These calculated values have been blurred a little, so none is exact.

Entry for Cl on O's site next to Hf on Zr's site in monoclinic ZrO2 (P21/c): approximate HSE06 complex binding energy (positive means attraction) for neutral defects = 0.0 eV.
In approximate HSE06, the complex binding energy (positive means attraction) for neutral defects associated with the Hf_La-Y_La associate in hexagonal La₂O₃ (P3̄m1, no. 164) (remark: a level of Hf_La(0) may be missing) is 0.18 eV.
For the La_Hf-Y_Hf associate in ordered Hf₀.₅Zr₀.₅O₂ (Pc, no. 7, an ordered alloy), approximate HSE06 gives the complex binding energy (positive means attraction) for neutral defects as 0.65 eV.
The approximate HSE06 number for the complex binding energy (positive means attraction) for neutral defects of the Nb_Hf-Nᵢ associate in monoclinic HfO₂ (remark: Nb_Hf–N_i can rearrange into a lower defect; N_i can rearrange into a lower defect) is 1.90 eV.
Note on the Al_La-Al_La associate in hexagonal La₂O₃: complex binding energy (positive means attraction) for neutral defects with approximate HSE06 is 0.72 eV.
For a system consisting of the Ca_Zr-La_Zr associate in monoclinic ZrO₂ (remark: the host may rearrange around Ca_Zr–La_Zr(0); the host may rearrange around Ca_Zr(0)), the approximate HSE06 complex binding energy (positive means attraction) for neutral defects is about 0.69 eV.
The approximate HSE06 complex binding energy (positive means attraction) for neutral defects for N on O's site next to N on O's site in Cu2O (Pn-3m) is about -0.2 eV.
System: the Ge_Si-S_O associate in quartz (SiO₂) (P3₂21, no. 154); functional: approximate HSE06; complex binding energy (positive means attraction) for neutral defects: 0.66 eV.
The table lists the approximate HSE06 complex binding energy (positive means attraction) for neutral defects for the Y_Zr-Y_Zr associate in ordered Hf₀.₅Zr₀.₅O₂ (Pc, no. 7, an ordered alloy) as 0.8 eV.
Turning to Hf on Zr's site next to La on Zr's site in monoclinic ZrO2 (P21/c), the approximate HSE06 complex binding energy (positive means attraction) for neutral defects amounts to about 0.15 eV.
As for Zr on Y's site next to interstitial H in cubic Y2O3 (Ia-3), the complex binding energy (positive means attraction) for neutral defects with approximate HSE06 comes out at about 3.6 eV.
At the approximate HSE06 level, the complex binding energy (positive means attraction) for neutral defects for the Al_Hf-Ti_Hf associate in HfO₂ (Pca2₁, no. 29) is about 0.0 eV.
As for a beryllium dopant on a silicon site adjacent to a vanadium dopant on a silicon site in 4H-SiC, the complex binding energy (positive means attraction) for neutral defects with approximate HSE06 comes out at 1.5 eV.
Approximate HSE06 | Lu on Hf's site next to N on O's site in monoclinic HfO2 (P21/c) | complex binding energy (positive means attraction) for neutral defects | about 1.4 eV
